| crystal | symmetry | method | E_form [eV atom⁻¹] |
|---|---|---|---|
| Br4H8N2Ni3O12P4 | P-1 | ML-r2SCAN+U+rVV10 | -1.5 |
| GaMgSb3Sn | Cc | ML-r2SCAN+rVV10 | -0.2 |
| PdRh2W | Pmmn | ML-r2SCAN | -0.2 |
| O2ScY | P-3m1 | ML-r2SCAN | -3.2 |
| SrGaTiN3 | Pmc21 | ML-r2SCAN | -1.2 |
| NaSeTl | Pnma | ML-r2SCAN+rVV10 | -0.8 |
| ordered Na0.8Li0.2Cl | C2/m | ML-r2SCAN | -2.1 |
| NaRh2Al9 | P6/mmm | ML-r2SCAN+rVV10 | -0.4 |